ML-r2SCAN+rVV10 gives titanium niobium hafnium oxide glass (Ti0.84Nb0.1Hf0.06O2.05) (remark: a learned potential made the glass) a Young's modulus of elasticity of 121 GPa.
ML-r2SCAN+rVV10 predicts that amorphous Al73K16Ti11 oxide (remark: a learned potential made the glass) has a Young's modulus of elasticity of 100 GPa.